# Predictions of a model fitted to DFT for known or invented materials (not first-principles results)

According to ML-r2SCAN+rVV10, a trigonal SiO2(01-11)/cubic TaIr3(100) stack, fit 3 (remark: this method failed a lab check) has a work of separation of 2.68 J/m².